Surrogate-model predictions

Task: estimate the ML-predicted r2SCAN+rVV10 result for the hafnium(10$\bar{1}$1)/silver bromide (100) interface (remark: this method failed a lab check: work of separation).
Answer: W$_{sep}$ 2.31 J/m2

Q: What does ML-predicted r2SCAN+rVV10 give for the barium telluride (100)/cesium lead chloride (100) interface?
A: The W$_{sep}$ is 0.47 J/m2.

Task: estimate the ML-predicted r2SCAN+rVV10 result for the tantalum diboride (0001)/silver(110) interface.
Answer: W$_{sep}$ 3.06 J/m2

Q: What does ML-predicted r2SCAN+rVV10 give for the Gd$_2$BiO$_2$(001)/YbIn(100) interface?
A: The W$_{sep}$ is 2.63 J/m2.

Task: estimate the ML-predicted r2SCAN+rVV10 result for hafnium(0001) bonded to calcium tungstate (112) (scheelite type) (remark: this method failed a lab check: a work of adhesion's change between two substrates).
Answer: W$_{sep}$ 1.96 J/m2

Task: estimate the ML-predicted r2SCAN+rVV10 result for Fm-3m TaN(100) on P6/mmm NbB2(10-11).
Answer: W$_{sep}$ 3.15 J/m2

Task: estimate the ML-predicted r2SCAN+rVV10 result for the chromium nitride (100)/cesium chloride (100) interface.
Answer: W$_{sep}$ 0.48 J/m2

Task: estimate the ML-predicted r2SCAN+rVV10 result for the potassium chloride (100)/NaScO$_2$(10$\bar{1}$4) interface.
Answer: W$_{sep}$ 0.34 J/m2